{"formula": "Ge13Sb7Te80 glass", "xc": "ML-hybrid DFT (HSE06)", "remark": "a learned potential made the glass", "predicted band gap excluding tail states [eV]": 1.18}
{"formula": "Te19Ge8S73 glass", "xc": "ML-r2SCAN+D3", "remark": "a learned potential made the glass", "predicted band gap excluding tail states [eV]": 1.68}
{"formula": "Ge0.94Ta0.06O1.685N0.23 glass", "xc": "ML-DFT (r2SCAN)", "remark": "a learned potential made the glass", "predicted Eg (with band tails) [eV]": 2.97}
{"formula": "Ge9Ga7Te38Se46 glass", "xc": "ML-r2SCAN+D3", "remark": "a learned potential made the glass", "predicted band gap excluding tail states [eV]": 1.17}
{"formula": "49.3La2O3–50.7SiO2 glass (mol%)", "xc": "ML-DFT (r2SCAN)", "remark": "a learned potential made the glass", "predicted Eg (with band tails) [eV]": 4.33}
{"formula": "61SrO–39SiO2 glass (mol%)", "xc": "ML-DFT (r2SCAN)", "remark": "a learned potential made the glass", "predicted Eg (with band tails) [eV]": 3.98}
{"formula": "61.9SiO2–29La2O3–9TiO2 glass (mol%)", "xc": "ML-DFT (r2SCAN)", "remark": "a learned potential made the glass", "predicted Eg (with band tails) [eV]": 3.80}
{"formula": "Sr0.45Si0.42Ta0.13O1.341N0.183 glass", "xc": "ML-DFT (r2SCAN)", "remark": "a learned potential made the glass", "predicted Eg (with band tails) [eV]": 3.54}
{"formula": "57.1SrO–37SiO2–5.8Ta2O5 glass (mol%)", "xc": "ML-hybrid DFT (HSE06)", "remark": "a learned potential made the glass", "predicted Eg (with band tails) [eV]": 5.17}
{"formula": "amorphous Si16Ga9Se38Te37", "xc": "ML-hybrid DFT (HSE06)", "remark": "a learned potential made the glass", "predicted band gap excluding tail states [eV]": 1.77}
{"formula": "amorphous Si36Sb16S48", "xc": "ML-hybrid DFT (HSE06)", "remark": "a learned potential made the glass", "predicted band gap excluding tail states [eV]": 2.37}
{"formula": "Y0.69Si0.31O1.045N0.406 glass", "xc": "ML-DFT (r2SCAN)", "remark": "a learned potential made the glass", "predicted Eg (with band tails) [eV]": 3.24}
{"formula": "Al0.87Ta0.13O0.992N0.425 glass", "xc": "ML-hybrid DFT (HSE06)", "remark": "a learned potential made the glass", "predicted Eg (with band tails) [eV]": 3.88}
{"formula": "Al0.39Si0.36Sc0.25O1.533N0.098 glass", "xc": "ML-hybrid DFT (HSE06)", "remark": "a learned potential made the glass", "predicted Eg (with band tails) [eV]": 4.89}
{"formula": "65.3Al2O3–34.7GeO2 glass (mol%)", "xc": "ML-DFT (r2SCAN)", "remark": "a learned potential made the glass", "predicted Eg (with band tails) [eV]": 3.83}
{"formula": "80.2SiO2–14.4Ta2O5–5.4Y2O3 glass (mol%)", "xc": "ML-DFT (r2SCAN)", "remark": "a learned potential made the glass", "predicted Eg (with band tails) [eV]": 4.06}
{"formula": "amorphous Mg35Ta30Si25Al10 oxynitride with 40% N", "xc": "ML-DFT (r2SCAN)", "remark": "a learned potential made the glass", "predicted Eg (with band tails) [eV]": 2.77}
{"formula": "amorphous As19Si10Te57Se14", "xc": "ML-r2SCAN+D3", "remark": "a learned potential made the glass", "predicted band gap excluding tail states [eV]": 1.15}
{"formula": "amorphous Sb76Mg13Ta11 oxynitride with 33% N", "xc": "ML-hybrid DFT (HSE06)", "remark": "a learned potential made the glass", "predicted Eg (with band tails) [eV]": 2.72}
{"formula": "54SiO2–31WO3–15HfO2 glass (mol%)", "xc": "ML-hybrid DFT (HSE06)", "remark": "a learned potential made the glass", "predicted Eg (with band tails) [eV]": 4.45}
{"formula": "Ge15Si12Se50Te23 glass", "xc": "ML-hybrid DFT (HSE06)", "remark": "a learned potential made the glass", "predicted band gap excluding tail states [eV]": 1.97}
{"formula": "Si26Ge6S56Se12 glass", "xc": "ML-hybrid DFT (HSE06)", "remark": "a learned potential made the glass", "predicted band gap excluding tail states [eV]": 3.33}
{"formula": "amorphous Si43V39Mg18 oxide", "xc": "ML-hybrid DFT (HSE06)", "remark": "a learned potential made the glass", "predicted Eg (with band tails) [eV]": 4.18}
{"formula": "Sr0.64Si0.36O0.923N0.291 glass", "xc": "ML-hybrid DFT (HSE06)", "remark": "a learned potential made the glass", "predicted Eg (with band tails) [eV]": 3.31}
{"formula": "Ge0.43La0.32Y0.25O1.247N0.312 glass", "xc": "ML-DFT (r2SCAN)", "remark": "a learned potential made the glass", "predicted Eg (with band tails) [eV]": 3.17}
{"formula": "Ge24Sb8S68 glass", "xc": "ML-hybrid DFT (HSE06)", "remark": "a learned potential made the glass", "predicted band gap excluding tail states [eV]": 2.99}
{"formula": "57.7SiO2–39.2TiO2–3.1La2O3 glass (mol%)", "xc": "ML-DFT (r2SCAN)", "remark": "a learned potential made the glass", "predicted Eg (with band tails) [eV]": 3.25}
{"formula": "amorphous Ga60Ta27Ti13 oxynitride with 17% N", "xc": "ML-DFT (r2SCAN)", "remark": "a learned potential made the glass", "predicted Eg (with band tails) [eV]": 2.80}
{"formula": "amorphous Si72Mg25Ti3 oxide", "xc": "ML-DFT (r2SCAN)", "remark": "a learned potential made the glass", "predicted Eg (with band tails) [eV]": 3.48}
{"formula": "As24S64Sb12 glass", "xc": "ML-r2SCAN+D3", "remark": "a learned potential made the glass", "predicted band gap excluding tail states [eV]": 1.78}
{"formula": "86.2GeO2–10.5Ta2O5–3.3TiO2 glass (mol%)", "xc": "ML-hybrid DFT (HSE06)", "remark": "a learned potential made the glass", "predicted Eg (with band tails) [eV]": 4.88}
{"formula": "40.3Al2O3–56.1SiO2–3.6La2O3 glass (mol%)", "xc": "ML-DFT (r2SCAN)", "remark": "a learned potential made the glass", "predicted Eg (with band tails) [eV]": 4.28}